ML-r2SCAN with HSE06 band edges gives TaRh3/3C-SiC(110) (remark: this method failed a lab check) an electron barrier of 0.75 eV.
ML-r2SCAN with HSE06 band edges gives MgCu2/In2AsP(001) (remark: this method failed a lab check) an electron barrier of -0.21 eV.
ML-r2SCAN with HSE06 band edges predicts that Mo2B/AlGaN2(10-10) (remark: this method failed a lab check) has an electron barrier of 1.67 eV.
ML-r2SCAN with HSE06 band edges predicts that Hf5Si3/Si(111), with interfacial H (remark: this method failed a lab check) has an electron barrier of 0.41 eV.
ML-r2SCAN with HSE06 band edges gives YGa2/β-Ga2O3(001) (remark: this method failed a lab check) an electron barrier of -0.05 eV.
ML-r2SCAN with HSE06 band edges gives ZrCu5 on ZnS(001) (remark: this method failed a lab check) an electron barrier of 1.03 eV.
ML-r2SCAN with HSE06 band edges gives LaRu2 on F-terminated diamond(111) (remark: this method failed a lab check) an electron barrier of 0.51 eV.
ML-r2SCAN with HSE06 band edges gives BeAu/SiGe(110) (remark: this method failed a lab check) an electron barrier of 0.82 eV.
ML-r2SCAN with HSE06 band edges gives Ta5Si3 on CdSe(10-10) (remark: this method failed a lab check) an electron barrier of -0.18 eV.
ML-r2SCAN with HSE06 band edges predicts that Hf2Ga3/AlGaAs2(110) (remark: this method failed a lab check) has an electron barrier of 0.79 eV.
ML-r2SCAN with HSE06 band edges predicts that YTe/β-Ga2O3(-201) (remark: this method failed a lab check) has an electron barrier of -0.20 eV.
ML-r2SCAN with HSE06 band edges gives LaZn/Cd2SeTe(110) (remark: this method failed a lab check) an electron barrier of -0.34 eV.
ML-r2SCAN with HSE06 band edges predicts that LaPt5/Si(111) (remark: this method failed a lab check) has an electron barrier of 0.68 eV.
ML-r2SCAN with HSE06 band edges gives TiSi on 3C-SiC(001) (remark: this method failed a lab check) an electron barrier of 0.29 eV.
ML-r2SCAN with HSE06 band edges gives TaAl3 on GaN(0001) (remark: this method failed a lab check) an electron barrier of 0.62 eV.
ML-r2SCAN with HSE06 band edges predicts that Er2Pt/AlSb(001) (remark: this method failed a lab check; 4f levels left out) has an electron barrier of 0.63 eV.